Sc3RuC4/InGaP2(110) contact by ML-r²SCAN → interfacial energy σ -0.3 J/m2
Lu on CdTe(110) by ML-r²SCAN → interfacial energy σ -1.6 J/m2
Ti2Cu3/Si(111) contact, with P segregation by ML-r²SCAN → interfacial energy σ -0.4 J/m2
Ti5Ge3/Si(001) contact, with Ga segregation by ML-r²SCAN → interfacial energy σ 0.7 J/m2